According to ML-r2SCAN with hybrid band edges, amorphous Ho0.6Nd0.4O1.5 on GaN (remark: a learned potential made the glass; this method failed a lab check; 4f levels left out) has an electron barrier height of 1.35 eV. At the ML-r2SCAN level, Ca7Ra2Ge7Cl48 (space group R3) shows an electronic part of the relative permittivity at the r²SCAN level of 2.72.